According to ML-DFT-r2SCAN, BaV4Ga (#143) has a ΔE_f of 0.03 eV/atom.

At the ML-DFT-r2SCAN level, Tm2Mg4Cu2O7 (#63) shows a ΔE_f of -2.73 eV/atom.